These calculated values have been blurred a little, so none is exact

alpha-quartz SiO2 in P3221, no. 154, native O interstitial (O_i)
functional: approximate HSE06
transition level above valence band (-1/-2): 4.9 eV

monoclinic Ga2O3, defect pair of a Li substitutional on Ga and a N substitutional on O (Li_Ga–N_O)
functional: approximate HSE06
transition level above valence band (+2/+1): 1.94 eV

BN in F-43m, no. 216, defect pair of an O substitutional on N and an O substitutional on N (O_N–O_N)
functional: approximate HSE06
transition level above valence band (+2/0): 4.52 eV

4H-SiC in P63mc, no. 186, defect pair of a Cl substitutional on C and a Mg substitutional on Si (Cl_C–Mg_Si)
functional: approximate HSE06
transition level above valence band (+1/0): 2.08 eV

diamond (C), defect pair of a substitutional Ge dopant and a substitutional P dopant (Ge_C–P_C)
functional: approximate HSE06
transition level above valence band (+1/0): 4.18 eV

zinc-blende SiGe, defect pair of a Sb substitutional on Si and a vacant Ge site (Sb_Si–Va_Ge), chemically ordered alloy
functional: approximate HSE06
remark: Sb_Si–v_Ge(0) can rearrange into a lower defect; Sb_Si–v_Ge(-1) can rearrange into a lower defect; Sb_Si–v_Ge can rearrange into a lower defect
transition level above valence band (0/-1): 0.26 eV

Si, defect pair of a substitutional Zn dopant and the F interstitial (Zn_Si–F_i)
functional: approximate HSE06
transition level above valence band (0/-1): 0.77 eV

wurtzite GaN in P63mc, Li on Ga's site next to Sn on Ga's site
functional: approximate HSE06
transition level above valence band (0/-1): 1.03 eV

α-Al2O3 in R-3c, no. 167, defect pair of a Ga substitutional on Al and a N substitutional on O (Ga_Al–N_O)
functional: approximate HSE06
transition level above valence band (0/-1): 2.61 eV

monoclinic ZrO2, defect pair of a Ga substitutional on Zr and a Hf substitutional on Zr (Ga_Zr–Hf_Zr)
functional: approximate HSE06
transition level above valence band (0/-1): 0.9 eV

hexagonal La2O3 in P-3m1, F on O's site next to a vacancy of La
functional: approximate HSE06
remark: F_O–v_La can rearrange into a lower defect
transition level above valence band (-3/-4): 5.38 eV

cubic Sc2O3, defect pair of a Si substitutional on Sc and a vacant Sc site (Si_Sc–Va_Sc)
functional: approximate HSE06
transition level above valence band (-2/-4): 5.61 eV

HfO2 in Pca21, no. 29, defect pair of a vacant O site and the H interstitial (Va_O–H_i)
functional: approximate HSE06
remark: the atom fills the vacancy
transition level above valence band (+1/-1): 4.63 eV

HfZrO4 in Pc, no. 7, defect pair of a N substitutional on O and a N substitutional on O (N_O–N_O), chemically ordered alloy
functional: approximate HSE06
transition level above valence band (+1/-2): 2.11 eV

c-BAs, defect pair of a C substitutional on As and a vacant B site (C_As–Va_B)
functional: approximate HSE06
transition level above valence band (-1/-2): 0.96 eV

ZnO, defect pair of a vacant O site and the H interstitial (Va_O–H_i)
functional: approximate HSE06
remark: the atom fills the vacancy
transition level above valence band (+3/+1): 0.7 eV